| crystal | method | remark | energy of formation from the elements [eV atom⁻¹] |
|---|---|---|---|
| amorphous Hf73Si23P4 oxynitride with 39% N | ML-r²SCAN+rVV10 | a learned potential made the glass | -2.7 |
| silicon titanium zirconium boron oxynitride glass (Si0.67Ti0.15Zr0.09B0.09O1.521N0.29) | ML-r²SCAN+rVV10 | a learned potential made the glass | -2.7 |
| Y0.38Ga0.36Hf0.26Ox glass | ML-r²SCAN+rVV10 | a learned potential made the glass | -3.2 |
| Ge0.58Te0.32Ga0.1 glass | ML-r²SCAN+rVV10 | a learned potential made the glass | 0.1 |
| Mg0.52Sn0.35In0.13Ox glass | ML-r²SCAN+rVV10 | a learned potential made the glass | -2.3 |
| Ge0.55Se0.38Te0.07 glass | ML-r²SCAN+rVV10 | a learned potential made the glass | -0.1 |
| In0.51Zn0.34Ge0.11Sn0.04Ox glass | ML-r²SCAN+rVV10 | a learned potential made the glass | -1.7 |
| gallium silicon oxynitride glass (Ga0.65Si0.35O0.654N0.681) | ML-r²SCAN+rVV10 | a learned potential made the glass | -1.5 |
| Fe0.78B0.17W0.05 glass | ML-r2SCAN meta-GGA | a learned potential made the glass | 0.1 |
| Ga0.84P0.16 glass | ML-r2SCAN meta-GGA | a learned potential made the glass | 0.0 |
| SiCNH glass (atomic ratio Si:C:N:H = 44:15:16:25, density 2.764 g/cm³) | ML-r²SCAN+rVV10 | a learned potential made the glass | -0.2 |
| amorphous Sn61Zn28Au11 oxide | ML-r²SCAN+rVV10 | a learned potential made the glass | -1.7 |
| Fe0.62Zr0.15Si0.15Cu0.08 glass | ML-r2SCAN meta-GGA | a learned potential made the glass | -0.1 |
| amorphous Zr85Y9B6 oxynitride with 64% N | ML-r²SCAN+rVV10 | a learned potential made the glass | -2.3 |
| Hf0.55Ti0.38Nb0.07Ox glass | ML-r²SCAN+rVV10 | a learned potential made the glass | -3.5 |
| Ti0.61W0.39Ox glass | ML-r²SCAN+rVV10 | a learned potential made the glass | -2.8 |
| Al0.76Ba0.18Si0.06Ox glass | ML-r²SCAN+rVV10 | a learned potential made the glass | -3.2 |
| Se0.47Si0.38As0.15 glass | ML-r²SCAN+rVV10 | a learned potential made the glass | -0.2 |
| Fe0.52Zr0.21Nb0.14Mn0.13 glass | ML-r2SCAN meta-GGA | a learned potential made the glass | 0.1 |
| amorphous Al46Se42Hf12 oxide | ML-r²SCAN+rVV10 | a learned potential made the glass | -2.3 |
| amorphous Si56Nb44 oxide | ML-r²SCAN+rVV10 | a learned potential made the glass | -2.9 |
| amorphous Sb19S15Te66 | ML-r²SCAN+rVV10 | a learned potential made the glass | 0.0 |
| Hf0.4Al0.34Si0.26Ox glass | ML-r²SCAN+rVV10 | a learned potential made the glass | -3.3 |
| Zn0.39Sn0.3Ge0.17Si0.14Ox glass | ML-r²SCAN+rVV10 | a learned potential made the glass | -1.9 |